Properties predicted by machine learning (not calculations):

ML-r2SCAN+rVV10 predicts that H9C3O5 [Cmc21, orthorhombic] has a mean electron mass of 5.4 electron masses.

ML-DFT-r2SCAN gives CdLuSb2IO5 [C2/m, monoclinic] a mean electron mass of 0.51 electron masses.

ML-r2SCAN+rVV10 gives Rb2Sn10As2Ir6S15 [P4mm, tetragonal] a mean electron mass of 0.47 electron masses.

ML-r2SCAN+rVV10 predicts that ZrSc2Cs2S6 [C2/m, monoclinic] has a mean electron mass of 0.77 electron masses.

ML-DFT-r2SCAN gives Ca6N3I2Br [P-3m1, trigonal] a mean electron mass of 0.62 electron masses.

ML-r2SCAN+U predicts that WTiCa2O6 [P-1, triclinic] has a mean electron mass of 0.97 electron masses.

ML-r2SCAN+U gives Pd4LiNa3F12 [I4/mcm, tetragonal] a mean electron mass of 4.2 electron masses.

ML-DFT-r2SCAN gives Y2H4S [R-3m, rhombohedral] a mean electron mass of 0.68 electron masses.

ML-DFT-r2SCAN predicts that Rb2HfF6 (rubidium hexafluorohafnate) [P-62m, hexagonal] has a mean electron mass of 0.87 electron masses.

ML-DFT-r2SCAN gives CsTl3Cr2O8 [P-3m1] a mean electron mass of 2.47 electron masses.

ML-r2SCAN+rVV10 predicts that Ag2Rb3Cl5 [P-1, triclinic] has a mean electron mass of 0.50 electron masses.

ML-r2SCAN+U+rVV10 predicts that (MoH4)2MgF6 [Fmm2] has a mean electron mass of 2.8 electron masses.